Machine-learning estimates, not calculations

formula; symmetry; system; theory; remark; result
α-Al2O3; R-3c; Si on Al's site next to interstitial C; estimated HSE06; -; binding energy (positive if they attract) (between neutral defects) 3.59 eV
InGaZnO4; P2/m; As on O's site next to K on Zn's site, an ordered alloy; surrogate HSE06; -; binding energy (positive if they attract) (As_O(0) + K_Zn(-1) → As_O–K_Zn(-1)) 0.18 eV
monoclinic HfO2; P21/c; W on Hf's site next to interstitial Li; ML-predicted HSE06; -; binding energy (positive if they attract) (between neutral defects) 1.06 eV
zinc-blende GaSb; F-43m; Sc on Ga's site next to Zn on Ga's site; estimated HSE06; -; binding energy (positive if they attract) (Sc_Ga(0) + Zn_Ga(-1) → Sc_Ga–Zn_Ga(-1)) 0 eV
zinc blende GaP; F-43m; Se_P–Ti_Ga center; surrogate HSE06; -; binding energy (positive if they attract) (Se_P(+1) + Ti_Ga(-1) → Se_P–Ti_Ga(0)) 0.81 eV
monoclinic ZrO2; -; Nb_Zr–W_Zr center; ML-predicted HSE06; -; binding energy (positive if they attract) (Nb_Zr(+1) + W_Zr(+1) → Nb_Zr–W_Zr(+2)) -0.06 eV
β-Ga2O3; C2/m; interstitial H next to interstitial N; ML-predicted HSE06; -; binding energy (positive if they attract) (H_i(+1) + N_i(+2) → H_i–N_i(+3)) -0.53 eV
rhombohedral LaAlO3; R-3c; Br hopping between interstitial positions, singly negative; estimated r2SCAN; -; migration barrier 1.19 eV
wurtzite AlN; P63mc; Mo_Al–Sc_Al center; ML-estimated HSE06; -; binding energy (positive if they attract) (between neutral defects) 0.18 eV
α-GaN; -; Ga_N–Sr_Ga center; ML-estimated HSE06; -; binding energy (positive if they attract) (Ga_N(+4) + Sr_Ga(-1) → Ga_N–Sr_Ga(+3)) 3.45 eV
diamond-cubic C; Fd-3m; Mo hopping between interstitial positions, doubly positive; ML-predicted r2SCAN; -; migration barrier 3.54 eV
CoSi2; Fm-3m; Ga migration by the vacancy mechanism, fluorite-type, on Si's site, paired with a vacancy of Si; estimated r2SCAN; -; migration barrier 1.92 eV
anatase TiO2; I41/amd; La on Ti's site next to interstitial Cl; surrogate HSE06; -; binding energy (positive if they attract) (Fermi level at the conduction band's bottom) 0.39 eV
rock salt MgO; -; In_Mg–Li_Mg center; estimated HSE06; -; binding energy (positive if they attract) (In_Mg(+1) + Li_Mg(0) → In_Mg–Li_Mg(+1)) 0.1 eV
cubic AlAs; -; Cu_Al–P_Al center; ML-predicted HSE06; -; binding energy (positive if they attract) (Cu_Al(-2) + P_Al(+2) → Cu_Al–P_Al(0)) 1.45 eV
cubic CaF2; -; Ga_F–Cr_i center; ML-HSE06; -; binding energy (positive if they attract) (between neutral defects) 2.68 eV
cubic ZnSe; -; Al_Zn–C_i center; ML-predicted HSE06; -; binding energy (positive if they attract) (Al_Zn(+1) + C_i(+1) → Al_Zn–C_i(+2)) -0.21 eV
BAs; F-43m; La migration by the vacancy mechanism, zinc-blende, on B's site, paired with a vacancy of B, charge +3; ML-estimated r2SCAN; -; migration barrier 4.07 eV
diamond cubic Si; -; Cu_i–H_i center; surrogate HSE06; -; binding energy (positive if they attract) (Fermi level at the conduction band's bottom) 1.18 eV
tetragonal SrTiO3; I4/mcm; Na on Sr's site next to Si on Sr's site; surrogate HSE06; -; binding energy (positive if they attract) (Fermi level at mid-gap) 0.07 eV
2H-WSe2; -; Re_W–Be_i center; surrogate HSE06; -; binding energy (positive if they attract) (Re_W(0) + Be_i(+1) → Re_W–Be_i(+1)) 0.57 eV
rock salt ZrN; Fm-3m; N-vacancy-assisted migration of N-site Re; ML-r2SCAN; -; migration barrier 3.96 eV
cubic Sc2O3; Ia-3; Sn_Sc–Mn_i center; ML-estimated HSE06; shallow levels aren't counted; transition level above valence band (-1/-2) 5.34 eV
bixbyite In2O3; Ia-3; F on O's site next to interstitial N; ML-predicted HSE06; shallow levels aren't counted; transition level above valence band (+2/0) 1.53 eV
Si2N2O; Cmc21; Ti_Si–H_i center; ML-predicted HSE06; -; binding energy (positive if they attract) (Ti_Si(-1) + H_i(-1) → Ti_Si–H_i(-2)) -0.16 eV
cubic Y2O3; Ia-3; Ge on Y's site next to Zn on Y's site; ML-HSE06; -; binding energy (positive if they attract) (between neutral defects) 3.88 eV
4H-SiC; -; Ag_C–Si_i center; surrogate HSE06; -; binding energy (positive if they attract) (between neutral defects) 4.56 eV
HfZrO4; Pc; Mg_Hf–Co_i center, an ordered alloy; ML-predicted HSE06; -; binding energy (positive if they attract) (Mg_Hf(-2) + Co_i(+3) → Mg_Hf–Co_i(+1)) 2 eV
fcc Ir; Fm-3m; Ir-vacancy-assisted migration of Ir-site Nb; ML-r2SCAN; -; migration barrier 2.47 eV
h-BN; P63/mmc; As on N's site next to Mg on B's site; surrogate HSE06; -; binding energy (positive if they attract) (between neutral defects) 1.8 eV
zinc blende SiGe; -; B_Ge–I_Si center, an ordered alloy; ML-HSE06; shallow levels aren't counted; transition level above valence band (+2/0) 0.52 eV
cubic InP; F-43m; Cd_In–Cl_i center; ML-HSE06; -; binding energy (positive if they attract) (between neutral defects) 1.51 eV